C₂CoTi in Amm2, No. 38, neutral C vacancy (V_C), C-rich
functional: ML-r2SCAN meta-GGA
defect formation energy: 0.48 eV

Hf(0001) on CaZrO3(001) (orthorhombic perovskite structure)
functional: ML-r²SCAN+rVV10
remark: this method failed a lab check
interface separation energy: 2.23 J/m²

Fm-3m NbN(100) on I-42m Ag2BaGeS4(100)
functional: ML-r²SCAN+rVV10
remark: this method failed a lab check
work of separation per unit area: 0.90 J/m²

Sc on 6H-SiC(0001)
functional: ML-r2SCAN meta-GGA
interface energy: -0.65 J/m²